Machine-learning estimates (not first-principles results).

When YCd3(CN2)2F5 (space group No. 8) is calculated with ML-r2SCAN, the optical dielectric constant calculated with r2SCAN is 3.31.
When P42/mnm MgF2(110) on Fm-3m SnTe(100) is calculated with ML-r2SCAN+rVV10 with HSE06 band edges, the valence-band edge of MgF2 above that of SnTe is -7.05 eV.
When sulfur replacing fluorine (S_F) in CdAlSiO4F (space group No. 15) is calculated with ML-r2SCAN with HSE06 band edges (remark: further charges may be stable), the transition level ε(0/−1) measured from the VBM is 2.66 eV.
When Ca2Al3Ga3O2 (space group No. 174) is calculated with ML-r2SCAN, the Drude plasma energy ħΩ_p is 3.43 eV.
When RbV2Cu2Po4Se3 (space group No. 115) is calculated with ML-r2SCAN+rVV10, the K0 is 24.1 GPa.
When La3RuTe2 (space group No. 139) is calculated with ML-r2SCAN+rVV10, the predicted band gap Eg is 0.00 eV.
When a Ni3Sn4 contact to AlGaAs2(001) is calculated with ML-r2SCAN with HSE06 band edges (remark: this method failed a lab check), the n-SBH is 0.98 eV.
We ran ML-r2SCAN+rVV10 on RbAgThSe3 (space group No. 63) and found that its average lattice thermal conductivity κL at 300 K without isotope scattering (Boltzmann transport equation, r2SCAN) is 1.47 W/(m·K).
When amorphous La74Hf26 oxide is calculated with ML-r2SCAN with HSE06's shift (remark: a learned potential made the glass; this method failed a lab check), the predicted optical band gap (Tauc) is 5.16 eV.
We ran ML-r2SCAN on Ra5V3O12F (space group P63/m) and found that its hole effective mass mh* is 14.3 m0.
When crystalline Ni3Ti on amorphous Al2O3 is calculated with ML-r2SCAN (remark: a learned potential made the glass), the unrelaxed work of adhesion is 2.98 J/m².
We ran an ML model of a learned potential on amorphous Si–Al–O–N (29.1 at.% Si, 6.4 at.% Al, 58.1 at.% O and 6.5 at.% N) and found that its ρ is 2.37 g/cc.